## junction between indium arsenide and Al0.4375Ga0.5625As on GaAs(001)
ML-HSE06 + spin-orbit coupling results
remark: this method failed a lab check
VBO (InAs − Al0.4375Ga0.5625As): 0.58 eV

## junction between In0.5Al0.5As and In0.3125Ga0.6875P on InP(001)
ML-HSE06 + spin-orbit coupling results
remark: this method failed a lab check
VBO (In0.5Al0.5As − In0.3125Ga0.6875P): -0.12 eV

## junction between GaAs0.625P0.375 and In0.875Al0.125As on GaAs(001)
ML-HSE06 + spin-orbit coupling results
remark: this method failed a lab check
VBO (GaAs0.625P0.375 − In0.875Al0.125As): -0.34 eV

## junction between Cd0.5Mg0.5Se0.75Te0.25 and zinc telluride on InP(001)
ML-HSE06 + spin-orbit coupling results
remark: this method failed a lab check
VBO (Cd0.5Mg0.5Se0.75Te0.25 − ZnTe): -0.85 eV

## junction between gallium arsenide and In0.875Al0.125As0.8125P0.1875 on GaP(001)
ML-HSE06 + spin-orbit coupling results
remark: this method failed a lab check
VBO (GaAs − In0.875Al0.125As0.8125P0.1875): -0.14 eV

## In0.3125Al0.6875As0.5Sb0.5/In0.0625Al0.9375As on GaSb(001)
ML-HSE06 + spin-orbit coupling results
remark: this method failed a lab check
VBO (In0.3125Al0.6875As0.5Sb0.5 − In0.0625Al0.9375As): 0.26 eV

## junction between germanium and Al0.3125Ga0.6875As on Si0.78125Ge0.21875(001)
ML-HSE06 + spin-orbit coupling results
remark: this method failed a lab check
VBO (Ge − Al0.3125Ga0.6875As): 0.79 eV

## junction between Al0.5Ga0.5P and AlP0.6875Sb0.3125 on GaAs(001)
ML-HSE06 + spin-orbit coupling results
remark: this method failed a lab check
VBO (Al0.5Ga0.5P − AlP0.6875Sb0.3125): -0.46 eV

## junction between aluminum antimonide and Al0.3125Ga0.6875Sb on CdSe0.875Te0.125(001)
ML-HSE06 + spin-orbit coupling results
remark: this method failed a lab check
VBO (AlSb − Al0.3125Ga0.6875Sb): -0.32 eV

## junction between In0.5Ga0.5As and Cd0.8125Mg0.1875S0.5625Se0.4375 on InP(001)
ML-HSE06 + spin-orbit coupling results
remark: this method failed a lab check
VBO (In0.5Ga0.5As − Cd0.8125Mg0.1875S0.5625Se0.4375): 1.22 eV

## CdS0.1875Se0.8125/CdSe on GaAs(001)
ML-HSE06 + spin-orbit coupling results
remark: this method failed a lab check
VBO (CdS0.1875Se0.8125 − CdSe): -0.10 eV

## junction between In0.875Ga0.125As and In0.5625Al0.4375As on GaAs0.5625Sb0.4375(110)
ML-HSE06 + spin-orbit coupling results
remark: this method failed a lab check
VBO (In0.875Ga0.125As − In0.5625Al0.4375As): 0.37 eV